# Properties predicted by machine learning

triclinic Y4Cr5Re2O28 (P1) was studied in ML-r2SCAN+rVV10, where its bulk modulus K equals 35.6 GPa.
rhombohedral Ca4N2HBr (R-3m) was studied in ML-DD-RSH-CAM, where its estimated energy gap equals 4.10 eV.
the Td-MoTe2–single-layer WSi2N4 interface was studied in ML-r2SCAN+rVV10, where its unrelaxed work of separation W_sep equals 0.27 J/m^2.
Within ML-DFT-r2SCAN, PdGe (Pnma) is found to have a G-modulus of 53 GPa.
orthorhombic RbTa2Au3 (2 0 1) (Cmmm) was studied in ML-DFT-r2SCAN, where its surface formation energy equals 0.70 J/m^2.
The interchange of one C atom and one Al atom in monoclinic Al3C2N (Cm) (charge: 0) was studied in ML-DFT-r2SCAN, where its formation energy of a close antisite pair equals 5.71 eV.
monoclinic GaPd3Au9 (C2/m) was studied in ML-DFT-r2SCAN, where its plasma energy ħω_p equals 5.66 eV.
amorphous In46Ga42Sn12 oxide was studied in ML-r2SCAN+rVV10 (remark: a learned potential made the glass), where its E equals 115 GPa.
Pb_Bi in rhombohedral Bi2Te2S (R-3m) was studied in ML-DFT-HSE06 (remark: further charges may be stable), where its (0/1-) charge transition level above the VBM equals 0.00 eV.
the iron(110)–Si-terminated trimolybdenum silicide (110) (A15 structure) interface was studied in ML-r2SCAN+rVV10 (remark: this method failed a lab check), where its work of interfacial separation per unit area equals 4.09 J/m^2.
Within ML-DFT-r2SCAN, monoclinic Y3LuC6N12 (1 0 -1) (C2/m) is found to have a surface formation energy of 0.58 J/m^2.
Within ML-DFT-r2SCAN, tetragonal RhCu4Au3 (I4/mmm) is found to have a ΔEf of 0.00 eV/atom.